Surrogate-model predictions (not simulated directly):

Calculations on the In0.125Al0.875P0.6875Sb0.3125–Ge heterointerface, (001) orientation, at the in-plane lattice constant of Si0.6875Ge0.3125 with ML-HSE06+SOC (remark: this method failed a lab check) yield a valence band discontinuity ΔE_v (positive if higher in In0.125Al0.875P0.6875Sb0.3125) of -0.7 eV.
With ML-r²SCAN+rVV10, we obtain for cubic CuI(110) with an orthorhombic Mo2C(010) overlayer (remark: this method failed a lab check) a separation work of 1.7 J/m^2.
Calculations on K3In9Mo2W6C14 (Immm) with ML-r2SCAN meta-GGA yield a G-modulus of 42 GPa.
Calculations on amorphous Zr77Sc13Si10 oxide with ML-r²SCAN with HSE06's shift (remark: a learned potential made the glass; this method failed a lab check) yield an estimated Tauc band gap of 5.2 eV.
With ML-HSE06+SOC, we obtain for the In0.125Al0.3125Ga0.5625As–Al0.625Ga0.375As0.5625Sb0.4375 heterointerface, (110) orientation, at the in-plane lattice constant of Ge (remark: this method failed a lab check) a valence band discontinuity ΔE_v (positive if higher in In0.125Al0.3125Ga0.5625As) of -0.4 eV.
With ML-r2SCAN meta-GGA, we obtain for LaYMn2Si4 (Pm) a formation energy of -0.6 eV/atom.
With ML-HSE06 hybrid DFT, we obtain for Ca4HfN4 (P2_1/c) an estimated bandgap of 2.4 eV.
Calculations on diffusion of interstitial Sr in SrTi4O9 (Pmmn) (ion charge: 2, path: the easiest) with ML-HSE06 on a learned potential's paths yield a diffusion barrier of 3.0 eV.
Calculations on Ta(110) on GaN(10−10) (wurtzite structure) with ML-r²SCAN+rVV10 with HSE06 band edges yield a φ_Bn of 1.0 eV.
Calculations on cubic YB6(111) with a cubic NdB6(111) overlayer with ML-r²SCAN+rVV10 (remark: this method failed a lab check) yield a separation work of 1.8 J/m^2.
Calculations on Ce3ZrHg4O13 (P-42m) with ML-r²SCAN+U+rVV10 yield an estimated bandgap of 0.1 eV.
Calculations on amorphous P12Sn10Ga7Se71 with ML-r2SCAN meta-GGA (remark: a learned potential made the glass) yield a static relative permittivity of 12.
With ML-r2SCAN meta-GGA, we obtain for the (100) surface of Ba2AuS3F (I4mm) a specific surface energy of 0.4 J/m^2.
Calculations on PtS2 monolayer contacted by 1T-TaS2 with ML-r²SCAN+rVV10 yield a work per unit area to rigidly separate the interface of 0.3 J/m^2.
With ML-r²SCAN+rVV10, we obtain for tetragonal Co2B(101) with a cubic MgAu(100) overlayer (remark: this method failed a lab check) a separation work of 2.9 J/m^2.
With ML-r2SCAN meta-GGA, we obtain for SrAl (R-3m) a compression modulus of 23 GPa.
Calculations on the AgTa0.25Nb0.75O3–SrSnO3 heterointerface, (001) orientation, at the in-plane lattice constant of CaHf0.25Sn0.75O3 with an ML model of a dielectric-dependent hybrid+SOC (remark: this method failed a lab check) yield a conduction band discontinuity ΔE_c (positive if higher in SrSnO3) of 0.8 eV.
Calculations on glassy Si-La-O (cation ratio Si:La = 84:16) with ML-r2SCAN meta-GGA (remark: a learned potential made the glass) yield an estimated bandgap with tail states of 4.6 eV.
Calculations on glassy Se-S-As (35 at.% S and 24 at.% As, balance Se) with ML-HSE06 hybrid DFT (remark: a learned potential made the glass) yield an estimated bandgap without tail states of 2.4 eV.
With ML-r²SCAN, from the Fermi surface, we obtain for Li3NiAg5Zn (C2/m) an average unscreened plasma frequency of 5.8 eV.
Calculations on rhombohedral Al2O3(01-12) grown on cubic BaSnO3(110), fit 3 with ML-r²SCAN+rVV10 with HSE06 band edges yield a valence band discontinuity ΔE_v (positive if higher in Al2O3) of -0.1 eV.
With ML-r2SCAN meta-GGA, we obtain for Lu(BH4)3 (Fm-3c) an electron effective mass of 0.8 m₀.
Calculations on glassy S-As-Ge-Se (31 at.% As, 23 at.% Ge and 13 at.% Se, balance S) with ML-HSE06 hybrid DFT (remark: a learned potential made the glass) yield an estimated bandgap without tail states of 2.2 eV.
Calculations on a neutral Fe vacancy in FeCoGe4 (P4/nbm) (Fe-rich) with ML-r2SCAN meta-GGA yield an energy of formation of 0.6 eV.